Estimates, from a fitted model

# ML-estimated total thermal conductivity [W/m·K]
MnTaSe3 [R-3], 2.7
Pt₃SnSe₇, 2.9
SrSbPbS₃Cl, 0.62
Be₆Zn₃B₅O₁₆F, 5.2
Yb₀.₀₂Sc₀.₉₈BO₃, 20
TlCu₁.₄₃Fe₀.₅₇Se₂ [I4/mmm], 1.0
NiZnSb, 61
RuGe₂, 6.1
Sr₂Ge₃As₂O₂, 2.1
CoLaSeO, 2.5
Sc₃Se₄, 12
BaMgSi₂O₆ [R3̄], 2.5
NdTlS₂, 1.2
P3Ru [Im-3], 22
Ru₂Zr₄Mg₃Pr, 12
Mo₃Zn₂Na₃KO₁₃, 1.7
BiErSe₂O, 1.3
MgPr₂S₄, 1.5
Cd0.55Sr0.45F2, 1.9
SrMg(CO3)2 [R-3], 3.3
K3YInIO4, 1.8
VZnO2, 6.4
Bi₂Si₀.₅₇Ge₀.₄₃O₅ [Cmc2₁], 1.3
Cu₃NbS₃.₇Se₀.₃, 3.2